Properties predicted by machine learning for real and hypothetical materials

Calculations on CaI2(0001) (P-3m1) deposited on KSmS2(10-14) (R-3m) with ML-r²SCAN+rVV10 yield a shortest distance across of 3.61 Å.
With ML-r²SCAN+rVV10, we obtain for CoPt(101) (P4/mmm) deposited on SrS(100) (Fm-3m) a shortest distance across of 2.47 Å.
With ML-r²SCAN+rVV10, we obtain for LiOH(001) (P4/nmm) deposited on MgSe2(100) (Pa-3) a shortest distance across of 2.41 Å.
Calculations on SrS(100) (Fm-3m) deposited on YPO4(110) (I41/amd) with ML-r²SCAN+rVV10 yield a shortest distance across of 2.56 Å.
With ML-r²SCAN+rVV10, we obtain for La2TiO5(001) (Pnma) deposited on CaF2(110) (Fm-3m), lattice match 4 a shortest distance across of 2.18 Å.
With ML-r²SCAN+rVV10, we obtain for GaSe(0001) (P-6m2) deposited on Sr3P2O8(01-12) (R-3m) a shortest distance across of 3.09 Å.
Calculations on Cmcm Nb2B3(010) on Fm-3m HfO2(111) with ML-r²SCAN+rVV10 yield a shortest distance across of 2.07 Å.
With ML-r²SCAN+rVV10, we obtain for AgCuS(010) (Cmcm) deposited on PbS(110) (Fm-3m), lattice match 2 a shortest distance across of 2.42 Å.